{"formula": "La2SiO4I2", "sg": "P-1, No. 2", "case": "O-site C", "xc": "ML-HSE06", "remark": "further charges may be stable", "(+/0) defect level above the top of the valence band [eV]": 1.7}
{"formula": "BiSbO4", "sg": "C2/c", "case": "interstitial O", "xc": "ML-HSE06", "remark": "further charges may be stable", "(+/0) defect level above the top of the valence band [eV]": 1.5}